| Compound | Symmetry | Case | Functional | Surface energy γ [J m-2] |
|---|---|---|---|---|
| Y3Ga6Ge3N13 | P-421m | (201) surface | ML-r2SCAN+rVV10 | 2.0 |